Compound, Symmetry, System, Functional, Remark, Result
palladium, -, single phosphorus impurity atom, ML-r²SCAN, -, solution energy E_sol (elemental solute reference) -0.94 eV
Cu2PdGa, No. 216, -, ML-r2SCAN+rVV10, -, ΔE_f -0.27 eV per atom
glassy Y0.53P0.47Ox, -, -, ML-r2SCAN with HSE06's shift, a learned potential made the glass; this method failed a lab check, estimated Tauc band gap 6.64 eV
La0.5Bi0.5Al0.5Lu0.5O3/KNbO3 interface (substrate: K0.5Na0.5TaO3(001)), -, -, an ML model of a dielectric-dependent hybrid + SOC, this method failed a lab check, barrier height for holes going from La0.5Bi0.5Al0.5Lu0.5O3 to KNbO3 0.85 eV